Predictions of a model fitted to DFT for materials that may not exist (not first-principles results).

Crystal & Symmetry & Case & Method & Remark & Result \\
\hline
NbAl2Tc3As3Pd18 & Amm2 & - & ML-DFT-HSE06 & - & estimated band gap 0.00 eV \\
manganese tantalum nitride (MnTa$_{2}$N) & P4/nmm, no. 129 & (001) surface plane & an ML model of the study of adsorption in HSE06+D4 (starting from r2SCAN's structures) & - & adsorption energy of H by HSE06+D4 -0.11 eV \\
rhombohedral Al$_{2}$O$_{3}$(01$\bar{1}$2) on a monoclinic BiVO$_{4}$(010) substrate, fit 2 & - & - & ML-r2SCAN+rVV10 & this method failed a lab check & work of separation 1.83 J/m² \\
amorphous silicon phosphorus lithium oxide (Si$_{0.55}$P$_{0.29}$Li$_{0.16}$O$_{1.905}$) & - & - & ML-r2SCAN+rVV10 & a learned potential made the glass & density 2.32 g/cm³ \\
LaCu$_{2}$ on top of AlGaN$_{2}$(000$\bar{1}$) & - & - & ML-r2SCAN with HSE06 band edges & this method failed a lab check & electron barrier 2.26 eV \\
Nb2BeB6 & P6/mmm & - & ML-DFT-PBEsol & - & estimated band gap 0.00 eV \\
Cu3Zn2O5 & P-1 & - & ML-DFT-r2SCAN & - & formation energy -1.04 eV/atom \\
WSi/HfO$_{2}$ gate stack, with 7 interfacial O atoms per nm² & - & - & ML-DFT-r2SCAN & a learned potential made the glass & unrelaxed work of separation 2.62 J/m² \\
Bi10Mo3O24 & C2 & Fe on Mo's site, in the growth that favours it most & ML-r2SCAN with HSE06 band edges & further charges may be stable & formation energy with Fermi level in mid gap 1.24 eV \\
a-Te-Si-Sb (17 at.% Si and 15 at.% Sb, balance Te) & - & - & ML-DFT-HSE06 & a learned potential made the glass & estimated gap without tail states 1.50 eV \\
ordered Sr$_{2}$FeW$_{0.2}$Mo$_{0.8}$O$_{6}$ & P$\bar{1}$, no. 2 & neutral oxygen vacancy, O-rich growth conditions & ML-r2SCAN+U & - & formation energy 4.33 eV \\
CsAcSb2O7 & P4/mmm & - & ML-DFT-HSE06 & - & estimated band gap 2.51 eV \\
strontium beryllium telluride (SrBeTe$_{2}$) & I$\bar{4}$2d, no. 122 & (102) surface plane & an ML model of the study of adsorption in HSE06 (starting from r2SCAN's structures) & - & adsorption energy of H by HSE06 1.05 eV \\
amorphous silicon yttrium tantalum oxide (Si$_{0.46}$Y$_{0.38}$Ta$_{0.16}$O$_{1.89}$) & - & - & ML-DFT-r2SCAN & a learned potential made the glass & formation energy -3.26 eV/atom \\
intermetallic Pt$_{6}$SnBi & I4/mmm, no. 139 & - & ML-DFT-r2SCAN & - & shear modulus 42.7 GPa \\
CsPuV$_{3}$CrS$_{18}$ & Cmcm, no. 63 & - & ML-DFT-HSE06 & - & estimated band gap 1.36 eV \\